Rough figures, taken from calculations and perturbed at random

4H-SiC (space group P63mc), carbon on the silicon site next to carbon at a silicon site | approximate HSE06 | defect-pair binding energy for C_Si(0) + C_Si(0) + h⁺ → C_Si–C_Si(+1): -0.11 eV
bixbyite In2O3, Sn on In's site next to a vacancy of In | approximate HSE06 (remark: the host may rearrange around Sn_In–v_In(+2); the host may rearrange around v_In(+1)) | binding energy (positive if they attract) (Sn_In(+1) + v_In(+1) → Sn_In–v_In(+2)): 0.46 eV
monoclinic ZrO2 (space group P21/c), N_O-Si_Zr pair | approximate HSE06 (remark: the host may rearrange around N_O(+3)) | fixed-charge binding energy for N_O(+3) + Si_Zr(0) → N_O–Si_Zr(+3): 2.64 eV
rutile GeO2, first-neighbour pair formed by an empty O lattice site and an empty O lattice site | approximate HSE06 | neutral-state association energy: 1.02 eV
zinc-blende GaAs, 1NN complex of B occupying one Ga site with the In-on-Ga substitution | approximate HSE06 | defect-pair binding energy for B_Ga(0) + In_Ga(0) → B_Ga–In_Ga(0): 0.33 eV
polar orthorhombic HfO2, Y_Hf substitutional defect paired with Al on the Hf sublattice at nearest-neighbour distance | approximate HSE06 | binding energy (positive if they attract) (Al_Hf(-1) + Y_Hf(-1) → Al_Hf–Y_Hf(-2)): 0.45 eV
zinc-blende GaP, N-on-P substitution adjacent to an empty P lattice site | approximate HSE06 (remark: N_P–v_P can rearrange into a lower defect; v_P can rearrange into a lower defect) | charge-conserving binding energy for N_P(0) + v_P(-1) → N_P–v_P(-1): 0.05 eV
HfZrO4 (space group Pc), complex of substitutional Sc on the Hf site and the W-on-Hf substitution at nearest-neighbour separation, an ordered alloy | approximate HSE06 | binding energy with pair and constituents neutral: 2.78 eV
α-Al2O3, complex of Mg at an Al site and Mg at an Al site | approximate HSE06 | defect-pair binding energy for Mg_Al(-1) + Mg_Al(-1) → Mg_Al–Mg_Al(-2): -0.71 eV
InGaZnO4 (space group P2/m), N_O-F_i pair, an ordered alloy | approximate HSE06 (remark: N_O–F_i(0) can rearrange into a lower defect; the host may rearrange around N_O–F_i(0); N_O–F_i can rearrange into a lower defect; F_i can rearrange into a lower defect) | neutral-state association energy: 1.25 eV
wurtzite ZnO (space group P63mc), Sn on the Zn sublattice as a nearest neighbour of a single Li atom replacing Zn | approximate HSE06 (remark: a level of Li_Zn(0) may be missing; Li_Zn probably holds its hole too weakly here) | binding energy with the Fermi level at the valence band's top: 0.82 eV